Properties predicted by machine learning for real and hypothetical materials:

When CoRh<sub>2</sub>Ir<sub>8</sub> in C2/m, No. 12 is calculated with ML-r2SCAN, the B<sub>0</sub> is 341 GPa.
When the (112) surface of Ba6Ag5Bi in Immm is calculated with ML-r2SCAN, the surface energy is 0.5 J/m².
We ran ML-HSE06 with spin–orbit coupling on the Ge/ZnSSe (Se content 62.5%) heterojunction, (001) orientation, at the in-plane lattice constant of Si<sub>0.3125</sub>Ge<sub>0.6875</sub> (remark: this method failed a lab check) and found that its VBO (Ge relative to ZnS<sub>0.375</sub>Se<sub>0.625</sub>) is 1.7 eV.
When Ba<sub>3</sub>N<sub>2</sub> in Pnma, No. 62 is calculated with ML-r2SCAN and r2SCAN+rVV10, the high-frequency relative permittivity is 8.
When the (111) surface of Fr2RuBr6 in Fm-3m (from the bulk band edges) is calculated with ML-HSE06, the ionization potential is 6.4 eV.
We ran ML-DD-r2SCANH with spin-orbit coupling on InO in P-6m2, No. 187 and found that its estimated VBM–CBM gap is 1.6 eV.
We ran ML-r2SCAN on the (001) surface of La12AlSi5 in Immm and found that its work function φ is 2.6 eV.
When the (010) surface of BiIn2WO8 in Cmmm is calculated with ML-r2SCAN+rVV10, the surface energy is 0.7 J/m².